Estimated by a model fitted to DFT

Task: estimate the surrogate r²SCAN+rVV10 result for P-31m Ta2N(10-10) on C2/m NbTe2(10-1).
Answer: work of separation 1.86 J m-2

Task: estimate the surrogate r²SCAN+rVV10 result for a tetragonal strontium tungstate (101)/hexagonal zinc oxide (101̄0) junction.
Answer: work of separation 0.91 J m-2